ML-r²SCAN, against HSE06's band edges predicts that tungsten incorporated on the cadmium sublattice (WCd) in U2CdSrO8 in No. 12 has a defect's deepest level, from the nearer band edge of 1.26 eV.
ML-r²SCAN predicts that VMgSbO6 in No. 163 has an electron density of states mass of 2.31 m_e.
ML-r²SCAN predicts that W4SnTi in No. 47 has an interband ε2 (1 eV) of 39.1.
ML-r²SCAN predicts that Ta9SiTe2 in No. 5 has an interband ε2 (1.5 eV) of 29.4.